BiCrO4F [C2/m] / ML-r²SCAN / total infrared intensity 7217 km/mol
MnIn2Fe2Ni3O11 [P21/m] / ML-r2SCAN+U and HSE06 / total infrared intensity 14484 km/mol
CsTl₂BO₃ [Pmmn] / ML-r²SCAN / total infrared intensity 5060 km/mol
LiZnNiF₆ (lithium zinc nickel fluoride) [P4₂nm] / ML-r2SCAN+U and HSE06 / total infrared intensity 2537 km/mol
TlSnI₃ (thallium tin iodide) [Pnma] / ML-r2SCAN+rVV10 and r2SCAN / total infrared intensity 774 km/mol
BiP7Se12 [C2/m] / ML-r2SCAN+rVV10 and r2SCAN / total infrared intensity 8848 km/mol
Tl₂Ni₃F₈ (thallium nickel fluoride) [C2/m] / ML-r2SCAN+U and HSE06 / total infrared intensity 2656 km/mol
SrAgScSeS2 [Cmcm] / ML-r²SCAN / total infrared intensity 2871 km/mol
LaMnGeO₅ [P-1] / ML-r2SCAN+U and HSE06 / total infrared intensity 6627 km/mol
Ba₂AuAs (barium gold arsenide) [R-3m] / ML-r2SCAN+rVV10 and r2SCAN / total infrared intensity 1043 km/mol
CsTh2CuTe2As4 [R3] / ML-r²SCAN / total infrared intensity 1660 km/mol
BaAg₂Ge₄Te₃Pb₉S₁₃ [P-1] / ML-r2SCAN+rVV10 and r2SCAN / total infrared intensity 11253 km/mol
K2HfSi3O9 [P63/m] / ML-r²SCAN / total infrared intensity 11474 km/mol
CaSiTe3 [P-1] / ML-r2SCAN+rVV10 and r2SCAN / total infrared intensity 1328 km/mol
La₂AgCsO₂Te₂ [P-4m2] / ML-r²SCAN / total infrared intensity 5041 km/mol
double perovskite Ba₂InNbO₆ / ML-r²SCAN / total infrared intensity 11456 km/mol
Ga2TeF4 [P4/nmm] / ML-r2SCAN+rVV10 and r2SCAN / total infrared intensity 2504 km/mol
Ag₂ScF₅ (silver scandium fluoride) [Immm] / ML-r²SCAN / total infrared intensity 2421 km/mol
Ba₃Tm₂O₅F₂ [I4/mmm] / ML-r²SCAN / total infrared intensity 7536 km/mol
Ba₃Bi₂Te₂O₄ [R-3m] / ML-r2SCAN+rVV10 and r2SCAN / total infrared intensity 8904 km/mol
SrTiSi₃O₉ [P-1] / ML-r²SCAN / total infrared intensity 15054 km/mol
BiAl₂S₄ (bismuth aluminum sulfide) [P4/nnc] / ML-r2SCAN+rVV10 and HSE06 / total infrared intensity 3535 km/mol
BaGeSe₃ [P-1] / ML-r2SCAN+rVV10 and r2SCAN / total infrared intensity 888 km/mol
MgSn₃B₄Pt₂O₁₂ [Cc] / ML-r2SCAN and HSE06 / total infrared intensity 20172 km/mol
SrGaAlO₄ (strontium gallium aluminum oxide) [C2] / ML-r²SCAN / total infrared intensity 4045 km/mol
Ca9Co3Mo2RuO18 [P1] / ML-r2SCAN+U and HSE06 / total infrared intensity 24026 km/mol
Sr₂La₂Se₅ (strontium lanthanum selenide) [P-3m1] / ML-r2SCAN+rVV10 and r2SCAN / total infrared intensity 2293 km/mol
LaAsP4 [P21/m] / ML-r²SCAN / total infrared intensity 754 km/mol
In₂(CN₂)₃ [R-3c] / ML-r²SCAN / total infrared intensity 14930 km/mol
PtSb₂S₄ [C2/m] / ML-r2SCAN+rVV10 and PBEsol+U / total infrared intensity 2558 km/mol
GeGaVF₆ [P312] / ML-r2SCAN+U and HSE06 / total infrared intensity 3480 km/mol
CsGdTe₂ (cesium gadolinium telluride) [P6₃/mmc] / ML-r2SCAN+rVV10 and r2SCAN / total infrared intensity 583 km/mol